Estimated by a model fitted to DFT

We ran ML-estimated HSE06 on an interstitial F atom in the first coordination shell of Zr occupying one La site in hexagonal La2O3 (remark: shallow levels aren't counted) and found that its E(+1/0) − E_VBM is 0.84 eV.

When a complex of the In-on-W substitution and N substituting for Se at nearest-neighbour separation in bulk 2H-WSe2 is calculated with ML-HSE06 (remark: shallow levels aren't counted), the -2/-3 charge-state transition energy above the VBM is 1.2 eV.

We ran ML-HSE06 on the Ag-on-Si substitution with one Cu atom in an interstitial position as its nearest neighbour in α-quartz SiO2 (remark: shallow levels aren't counted) and found that its 0/-1 level, VBM-referenced is 2.64 eV.

When a nearest-neighbor pair of Sc in place of one In atom and Cd substituting for In in bixbyite In2O3 is calculated with estimated HSE06 (remark: shallow levels aren't counted), the thermodynamic 0/-1 level above the valence band is 0.93 eV.